ML estimates (not first-principles results):

InSbO₄ in P2₁/c, In-site Ge (Ge_In), growth conditions most conducive to defect formation / ML-r2SCAN with HSE06 band edges (remark: further charges may be stable) / formation energy with Fermi level in mid gap -0.75 eV